# Predictions of a model fitted to DFT (not simulated directly)

[an ML model of a dielectric-dependent hybrid + SOC] YScO3/SrSn0.5Ti0.5O3 on LaAl0.75In0.25O3(001) (remark: this method failed a lab check): electron barrier from YScO3 into SrSn0.5Ti0.5O3 = -1.71 eV
[an ML model of a dielectric-dependent hybrid + SOC] β-Al1.25In0.5Ga0.25O3/β-(Al0.625Ga0.375)2O3 interface, coherently strained to (001)-oriented β-Al0.75In0.25GaO3 (remark: this method failed a lab check): electron barrier from β-Al1.25In0.5Ga0.25O3 into β-Al1.25Ga0.75O3 = 0.63 eV
[an ML model of a dielectric-dependent hybrid + SOC] β-Al0.25In0.5Ga1.25O3/β-AlGaO3 on β-AlIn0.5Ga0.5O3(010) (remark: this method failed a lab check): electron barrier from β-Al0.25In0.5Ga1.25O3 into β-AlGaO3 = 1.28 eV
[an ML model of a dielectric-dependent hybrid + SOC] La0.5Y0.5ScO3/BaTiO3 interface, coherently strained to (001)-oriented GdScO3 (remark: this method failed a lab check): electron barrier from La0.5Y0.5ScO3 into BaTiO3 = -2.90 eV
[an ML model of a dielectric-dependent hybrid + SOC] β-Al0.75In0.5Ga0.75O3/β-AlGaO3 on β-Al0.25In0.25Ga1.5O3(010) (remark: this method failed a lab check): electron barrier from β-Al0.75In0.5Ga0.75O3 into β-AlGaO3 = 1.04 eV
[an ML model of a dielectric-dependent hybrid + SOC] PbSnO3/KNbO3 on SrHfO3(001) (remark: this method failed a lab check): electron barrier from PbSnO3 into KNbO3 = -0.56 eV
[an ML model of a dielectric-dependent hybrid + SOC] NaTaO3/K0.5Ag0.5Nb0.5Sb0.5O3 on PrScO3(001) (remark: this method failed a lab check): electron barrier from NaTaO3 into K0.5Ag0.5Nb0.5Sb0.5O3 = 0.09 eV
[an ML model of a dielectric-dependent hybrid + SOC] PbSn0.5Ti0.5O3/CaZr0.75Sn0.25O3 on Sr0.5Pb0.5Zr0.5Hf0.5O3(001) (remark: this method failed a lab check): electron barrier from PbSn0.5Ti0.5O3 into CaZr0.75Sn0.25O3 = 1.89 eV
[an ML model of a dielectric-dependent hybrid + SOC] AgTaO3/Na0.5Ag0.5Nb0.25Sb0.75O3 interface, coherently strained to (001)-oriented Ba0.5Pb0.5HfO3 (remark: this method failed a lab check): electron barrier from AgTaO3 into Na0.5Ag0.5Nb0.25Sb0.75O3 = -1.07 eV
[an ML model of a dielectric-dependent hybrid + SOC] β-Al0.5In0.5GaO3/β-AlIn0.5Ga0.5O3 interface, coherently strained to (001)-oriented β-Al1.5In0.5O3 (remark: this method failed a lab check): electron barrier from β-Al0.5In0.5GaO3 into β-AlIn0.5Ga0.5O3 = 0.16 eV
[an ML model of a dielectric-dependent hybrid + SOC] YScO3/Y0.5Bi0.5ScO3 interface, coherently strained to (001)-oriented KTaO3 (remark: this method failed a lab check): electron barrier from YScO3 into Y0.5Bi0.5ScO3 = -1.47 eV
[an ML model of a dielectric-dependent hybrid + SOC] CaZrO3/SrZr0.25Ti0.75O3 on SrTiO3(001) (remark: this method failed a lab check): electron barrier from CaZrO3 into SrZr0.25Ti0.75O3 = -2.11 eV
[an ML model of a dielectric-dependent hybrid + SOC] CaHfO3/NaTa0.25Nb0.75O3 interface, coherently strained to (001)-oriented Ca0.5Pb0.5HfO3 (remark: this method failed a lab check): electron barrier from CaHfO3 into NaTa0.25Nb0.75O3 = -2.95 eV
[an ML model of a dielectric-dependent hybrid + SOC] LaAl0.25In0.75O3/Ba0.5Sr0.5Zr0.25Ti0.75O3 on Ba0.5Sr0.5TiO3(001) (remark: this method failed a lab check): electron barrier from LaAl0.25In0.75O3 into Ba0.5Sr0.5Zr0.25Ti0.75O3 = -2.02 eV
[an ML model of a dielectric-dependent hybrid + SOC] β-(Al0.75Ga0.25)2O3/β-Al0.75In0.25GaO3 interface, coherently strained to (001)-oriented β-Al0.75Ga1.25O3 (remark: this method failed a lab check): electron barrier from β-Al1.5Ga0.5O3 into β-Al0.75In0.25GaO3 = -0.93 eV
[an ML model of a dielectric-dependent hybrid + SOC] SrTi0.25Ge0.75O3/K0.5Na0.5SbO3 interface, coherently strained to (001)-oriented K0.5Ag0.5NbO3 (remark: this method failed a lab check): electron barrier from SrTi0.25Ge0.75O3 into K0.5Na0.5SbO3 = -2.58 eV
[an ML model of a dielectric-dependent hybrid + SOC] BaTiO3/KNb0.5Sb0.5O3 interface, coherently strained to (001)-oriented SrTiO3 (remark: this method failed a lab check): electron barrier from BaTiO3 into KNb0.5Sb0.5O3 = 0.93 eV
[an ML model of a dielectric-dependent hybrid + SOC] Ba0.5Pb0.5TiO3/Ba0.5Sr0.5Hf0.75Ti0.25O3 interface, coherently strained to (001)-oriented KNbO3 (remark: this method failed a lab check): electron barrier from Ba0.5Pb0.5TiO3 into Ba0.5Sr0.5Hf0.75Ti0.25O3 = 0.96 eV
[an ML model of a dielectric-dependent hybrid + SOC] K0.5Ag0.5Nb0.5Sb0.5O3/BiAl0.25Y0.75O3 interface, coherently strained to (001)-oriented SrTiO3 (remark: this method failed a lab check): electron barrier from K0.5Ag0.5Nb0.5Sb0.5O3 into BiAl0.25Y0.75O3 = 0.36 eV
[an ML model of a dielectric-dependent hybrid + SOC] Sr0.5Pb0.5HfO3/PbZr0.5Ti0.5O3 on SrZr0.5Hf0.5O3(001) (remark: this method failed a lab check): electron barrier from Sr0.5Pb0.5HfO3 into PbZr0.5Ti0.5O3 = -1.04 eV
[an ML model of a dielectric-dependent hybrid + SOC] β-(Al0.75Lu0.25)2O3/β-(Al0.625Ga0.375)2O3 interface, coherently strained to (010)-oriented β-In0.25Ga1.75O3 (remark: this method failed a lab check): electron barrier from β-Al1.5Lu0.5O3 into β-Al1.25Ga0.75O3 = -0.59 eV
[an ML model of a dielectric-dependent hybrid + SOC] NaNbO3/PbTiO3 interface, coherently strained to (001)-oriented SrTiO3 (remark: this method failed a lab check): electron barrier from NaNbO3 into PbTiO3 = 0.19 eV
[an ML model of a dielectric-dependent hybrid + SOC] Ba0.5Pb0.5Hf0.5Sn0.5O3/LaAl0.75Lu0.25O3 interface, coherently strained to (001)-oriented BaTiO3 (remark: this method failed a lab check): electron barrier from Ba0.5Pb0.5Hf0.5Sn0.5O3 into LaAl0.75Lu0.25O3 = 1.79 eV
[an ML model of a dielectric-dependent hybrid + SOC] Sr0.5Pb0.5HfO3/KTa0.5Nb0.5O3 interface, coherently strained to (001)-oriented CaZrO3 (remark: this method failed a lab check): electron barrier from Sr0.5Pb0.5HfO3 into KTa0.5Nb0.5O3 = -1.54 eV
[an ML model of a dielectric-dependent hybrid + SOC] Sr0.5Pb0.5Sn0.75Ti0.25O3/KTaO3 interface, coherently strained to (001)-oriented SrTiO3 (remark: this method failed a lab check): electron barrier from Sr0.5Pb0.5Sn0.75Ti0.25O3 into KTaO3 = -1.05 eV
[an ML model of a dielectric-dependent hybrid + SOC] La0.5Y0.5GaO3/NaNbO3 on SrTiO3(001) (remark: this method failed a lab check): electron barrier from La0.5Y0.5GaO3 into NaNbO3 = -2.48 eV
[an ML model of a dielectric-dependent hybrid + SOC] Sr0.5Pb0.5TiO3/LaSc0.75Lu0.25O3 on PbHfO3(001) (remark: this method failed a lab check): electron barrier from Sr0.5Pb0.5TiO3 into LaSc0.75Lu0.25O3 = 2.80 eV
[an ML model of a dielectric-dependent hybrid + SOC] Ba0.5Pb0.5Zr0.5Ti0.5O3/KTa0.25Nb0.75O3 on LaInO3(001) (remark: this method failed a lab check): electron barrier from Ba0.5Pb0.5Zr0.5Ti0.5O3 into KTa0.25Nb0.75O3 = -1.12 eV
[an ML model of a dielectric-dependent hybrid + SOC] Ba0.5Pb0.5ZrO3/PbHfO3 interface, coherently strained to (001)-oriented KNbO3 (remark: this method failed a lab check): electron barrier from Ba0.5Pb0.5ZrO3 into PbHfO3 = -0.87 eV
[an ML model of a dielectric-dependent hybrid + SOC] NaSbO3/Ba0.5Sr0.5TiO3 on LaScO3(001) (remark: this method failed a lab check): electron barrier from NaSbO3 into Ba0.5Sr0.5TiO3 = 1.30 eV
[an ML model of a dielectric-dependent hybrid + SOC] β-Al0.25In0.5Ga1.25O3/β-Ga2O3 interface, coherently strained to (001)-oriented β-Al0.5In0.25Ga1.25O3 (remark: this method failed a lab check): electron barrier from β-Al0.25In0.5Ga1.25O3 into β-Ga2O3 = 0.15 eV
[an ML model of a dielectric-dependent hybrid + SOC] β-(Al0.625Ga0.375)2O3/β-(Al0.25Ga0.75)2O3 interface, coherently strained to (010)-oriented β-In0.25Ga1.75O3 (remark: this method failed a lab check): electron barrier from β-Al1.25Ga0.75O3 into β-Al0.5Ga1.5O3 = -0.78 eV